Predictions of a model fitted to DFT for known or invented materials (not first-principles results)

ML-r2SCAN predicts that Rb2SiTeO6 (R3) has a hole effective mass along the c axis of 22.1 m_0.
ML-r2SCAN+rVV10 gives Cs$_{3}$NbO$_{2}$S$_{2}$ (Fmm2) a hole effective mass along the c axis of 3.9 m_0.
ML-r2SCAN predicts that Li$_{4}$SbAu$_{3}$Se$_{5}$ (I4$_{1}$/a) has a hole effective mass along the c axis of 0.86 m_0.
ML-r2SCAN predicts that BeIn$_{2}$SiO$_{6}$ (C2) has a hole effective mass along the c axis of 2.92 m_0.
ML-r2SCAN+U predicts that CaV$_{2}$O(PO$_{4}$)$_{2}$ (Pnma) has a hole effective mass along the c axis of 5.6 m_0.
ML-r2SCAN+rVV10 gives YMgAlTeSe$_{3}$ (P2$_{1}$/c) a hole effective mass along the c axis of 0.89 m_0.
ML-r2SCAN predicts that Rb$_{3}$Ho(YbO$_{3}$)$_{2}$ (Pnnm) has a hole effective mass along the c axis of 7.4 m_0.
ML-r2SCAN+rVV10 predicts that Ca$_{5}$H$_{3}$NO$_{3}$S (Pna2$_{1}$) has a hole effective mass along the c axis of 8.2 m_0.
ML-r2SCAN+rVV10 gives CsNa$_{2}$TaSe$_{4}$ (I-42m) a hole effective mass along the c axis of 1.86 m_0.
ML-r2SCAN+U gives NiCoTaO$_{6}$ (P4$_{2}$nm) a hole effective mass along the c axis of 3.4 m_0.
ML-r2SCAN+rVV10 predicts that ordered W$_{0.5}$Mo$_{0.5}$Se$_{0.5}$S$_{1.5}$ (P3m1) has a hole effective mass along the c axis of 3.2 m_0.
ML-r2SCAN+U gives La$_{3}$Al$_{2}$CrO$_{9}$ (P-3m1) a hole effective mass along the c axis of 5.5 m_0.
ML-r2SCAN gives BaSeF6 (Fdd2) a hole effective mass along the c axis of 9.3 m_0.
ML-r2SCAN+rVV10 predicts that CsLaS$_{2}$ (R-3m) has a hole effective mass along the c axis of 3.6 m_0.
ML-r2SCAN+rVV10 predicts that NaPaO$_{2}$S (I4/m) has a hole effective mass along the c axis of 1.65 m_0.
ML-r2SCAN predicts that KBiMo$_{2}$O$_{8}$ (P2$_{1}$/c) has a hole effective mass along the c axis of 2.41 m_0.
ML-r2SCAN predicts that Pd$_{2}$OCl$_{2}$ (I4$_{1}$/amd) has a hole effective mass along the c axis of 1.60 m_0.
ML-r2SCAN+rVV10 gives K$_{2}$Zr$_{2}$S$_{5}$ (Cmce) a hole effective mass along the c axis of 0.68 m_0.
ML-r2SCAN gives orthorhombic K₃LuP₂ (No. 72) a hole effective mass along the c axis of 0.70 m_0.
ML-r2SCAN gives Rb$_{2}$NaTcO$_{4}$ (I-4) a hole effective mass along the c axis of 16.5 m_0.
ML-r2SCAN gives Sr$_{6}$CdSn(BiO$_{3}$)$_{6}$ (Pbca) a hole effective mass along the c axis of 2.05 m_0.
ML-r2SCAN predicts that SnSO$_{4}$ (Pnma) has a hole effective mass along the c axis of 2.44 m_0.
ML-r2SCAN+rVV10 predicts that Sb$_{3}$XeF$_{17}$ (Cm) has a hole effective mass along the c axis of 21.7 m_0.
ML-r2SCAN+rVV10 gives monoclinic K₂RbLi₃Tc₃Cl₁₈ (C2/c, no. 15) a hole effective mass along the c axis of 8.8 m_0.